Predictions of a model fitted to DFT for real and hypothetical materials (not first-principles results):

ML-r2SCAN run on CaMgSbAsO₇ in P2₁/c, monoclinic finished: electronic permittivity by r2SCAN = 3.5